These calculated values have been blurred a little, so none is exact

compound & space group & system & method & rate-limiting migration barrier (within the (0 0 1) plane) [eV] \\
\hline
ZnO & P63mc & Fe migration by the interstitial mechanism, wurtzite, charge +2, unpaired electrons: 4 & approximate r2SCAN & 0.37 \\